amorphous Nb49P28Zr15Sc8 oxide by ML-r2SCAN+rVV10 (remark: a learned potential made the glass) → Young's modulus 69 GPa
amorphous Sc0.69Ti0.31O1.655 by ML-r2SCAN+rVV10 (remark: a learned potential made the glass) → Young's modulus 135 GPa
amorphous SiGeBOxNy (Si:Ge:B = 58:32:10, O:N = 65:35) by ML-r2SCAN+rVV10 (remark: a learned potential made the glass) → Young's modulus 99 GPa
amorphous SiMgOxNy (Si:Mg = 56:44, O:N = 73:27) by ML-r2SCAN+rVV10 (remark: a learned potential made the glass) → Young's modulus 127 GPa
amorphous In0.49Te0.27Zn0.24O1.515 by ML-r2SCAN+rVV10 (remark: a learned potential made the glass) → Young's modulus 81 GPa
Fe0.83Ti0.04B0.13 glass by ML-r²SCAN (remark: a learned potential made the glass; the modulus is about 15% above a fully relaxed glass's) → Young's modulus 156 GPa
amorphous Ta85Sr15 oxide by ML-r2SCAN+rVV10 (remark: a learned potential made the glass) → Young's modulus 84 GPa
amorphous In49Sn41Si6Ir4 oxide by ML-r2SCAN+rVV10 (remark: a learned potential made the glass) → Young's modulus 112 GPa